These calculated values have been blurred a little, so none is exact

Compound, Symmetry, System, Method, Remark, Result
diamond cubic Si, -, Al on Si's site next to Al on Si's site, approximate HSE06, -, defect-pair binding energy for Al_Si(-1) + Al_Si(-1) + h⁺ → Al_Si–Al_Si(-1) 0.29 eV
baddeleyite-type HfO2, -, Mg substituting for Hf and the Ba_Hf substitutional defect side by side, approximate HSE06, the host may rearrange around Ba_Hf–Mg_Hf(-2), E(-2/-4) − E_VBM 2.45 eV
wurtzite AlN, P63mc, nearest-neighbour pair of the Ga_Al substitutional defect and substitutional S on the N site, approximate HSE06, -, "0/-1 level, VBM-referenced 5.07 eV"
3C-SiC, -, Ag on interstitial sites in the +1 charge state, approximate HSE06, -, long-range migration barrier (in all three dimensions) 1.43 eV
alpha-quartz SiO2, -, complex of one O atom in an interstitial position and an extra O atom between lattice sites at nearest-neighbour separation, approximate HSE06, -, transition level below conduction band (0/-1) 3.2 eV
β-Ga2O3, C2/m, nearest-neighbour pair of a single Be atom replacing Ga and substitutional Al on the Ga site, approximate HSE06, -, pair binding energy (Al_Ga(0) + Be_Ga(-1) → Al_Ga–Be_Ga(-1)) -0.27 eV
wurtzite ZnO, -, Cl on O's site next to Cl on O's site, approximate HSE06, -, binding energy associated with Cl_O(+1) + Cl_O(+1) → Cl_O–Cl_O(+2) -0.39 eV
zinc-blende InP, F-43m, S on P's site next to a vacancy of In, approximate HSE06, S_P–v_In(+1) can rearrange into a lower defect; S_P–v_In can rearrange into a lower defect; v_In(0) can rearrange into a lower defect; the host may rearrange around v_In(0); v_In can rearrange into a lower defect, fixed-charge binding energy for S_P(+1) + v_In(0) → S_P–v_In(+1) 0.58 eV
zinc-blende GaP, -, Te in place of one P atom beside an O atom occupying a P site, approximate HSE06, the host may rearrange around O_P–Te_P(0), binding energy (positive if they attract) (Fermi level at the conduction band's bottom) 0.77 eV
HfZrO4, Pc, "C on O's site next to C on O's site, an ordered alloy", approximate HSE06, a level of C_O–C_O may be missing, binding energy (positive if they attract) (C_O(0) + C_O(+2) → C_O–C_O(+2)) 5.42 eV
C, Fd-3m, Mg substituting for C paired with a missing C atom, approximate HSE06, -, transition level above valence band (+1/0) 0.4 eV
α-Al2O3, -, C_O-N_O pair, approximate HSE06, -, +1/0 ionization level above the VBM 3.89 eV